Machine-learning estimates, not calculations

compound & theory & remark & result \\
\hline
monoclinic NdSe2 (100) covered by D019 Ti3Al (10-10) & estimated r²SCAN+rVV10 & this method failed a lab check: work of separation & work per unit area to separate the interface into two free surfaces 2.2 J m⁻² \\
monoclinic HfZrO4 (102) [ferroelectric hafnia (210)] covered by cubic VH2 (111) & estimated r²SCAN+rVV10 & this method failed a lab check: work of separation & work per unit area to separate the interface into two free surfaces 1.12 J m⁻² \\
hexagonal Zr5Si3 (0001) covered by rhombohedral Ti5Al2C3 (0001) & estimated r²SCAN+rVV10 & - & work per unit area to separate the interface into two free surfaces 4.01 J m⁻² \\
trigonal Sc2C (10-10) covered by TaN (10-10) (P-62m) & estimated r²SCAN+rVV10 & - & work per unit area to separate the interface into two free surfaces 3.34 J m⁻² \\
Ag(111) on AlN(11−20) (wurtzite structure) & estimated r²SCAN+rVV10 & this method failed its lab check & reversible work per unit area to separate the interface into two free surfaces 1.15 J m⁻² \\
α-Tl (0001) covered by cubic LaB6 (111) & estimated r²SCAN+rVV10 & - & work per unit area to separate the interface into two free surfaces 0.85 J m⁻² \\
R-3m NaScO2(10-14) on Pmn21 Te2SO7(010) & estimated r²SCAN+rVV10 & - & work per unit area to separate the interface into two free surfaces 0.26 J m⁻² \\
rhombohedral ZnTiO3 (0001) covered by cubic Ir (111) & estimated r²SCAN+rVV10 & this method failed a lab check: work of separation & work per unit area to separate the interface into two free surfaces 1.31 J m⁻² \\